Estimated by a model fitted to DFT

compound, functional, remark, work of separation [J/m2]
P63/mmc YSF(10-10) on Pm-3m SrTiO3(110), ML-estimated r2SCAN+rVV10, -, 1.07
rhombohedral cadmium cyanamide (01-12) on rhombohedral indium fluoride (01-12), ML-estimated r2SCAN+rVV10, -, 0.78
Fm-3m Au(111) on I-42m Zr3GeO8(101), ML-estimated r2SCAN+rVV10, this method failed a lab check: work of separation, 0.95
P63/mmc MoSe2(0001) on R-3m RbTbS2(10-14), ML-estimated r2SCAN+rVV10, -, 0.27
R-3m Ti8C5(01-12) on I-42d AgInS2(101), ML-estimated r2SCAN+rVV10, this method failed a lab check: work of separation, 2.48
lead (111) on a lanthanum oxychloride (001) (matlockite type) substrate, ML-estimated r2SCAN+rVV10, this method failed a lab check: a work of adhesion's change between two substrates, 0.29
pyrite-type copper disulfide (100) on tetragonal praseodymium oxybromide (001), ML-estimated r2SCAN+rVV10, this method failed a lab check: work of separation, 0.49
orthorhombic platinum digermanide (010) on tetragonal CoPt (101), ML-estimated r2SCAN+rVV10, -, 2.71
tetragonal ditantalum silicide (112) on hexagonal niobium disilicide (0001), ML-estimated r2SCAN+rVV10, -, 4.4
I4/mcm Ta2Ni(211) on I41md NbP(103), ML-estimated r2SCAN+rVV10, -, 4.22
cubic LaRu2 (100) on tantalum nitride (10-10) [P-6m2], ML-estimated r2SCAN+rVV10, -, 2.59
hexagonal molybdenum monocarbide (11-20) on γ′-Cu3Al (021), ML-estimated r2SCAN+rVV10, -, 3.18
P6/mmm BaAg5(11-21) on Pna21 CdP2(100), ML-estimated r2SCAN+rVV10, this method failed a lab check: work of separation, 1.33
orthorhombic Ru5Si3 (010) on cubic SrMg (100), ML-estimated r2SCAN+rVV10, -, 3.04
cubic SrMg (111) on cubic FeNi3 (111), ML-estimated r2SCAN+rVV10, -, 2.56
cubic SrPd2 (111) on trigonal magnesium bromide (0001), ML-estimated r2SCAN+rVV10, this method failed a lab check: work of separation, 0.47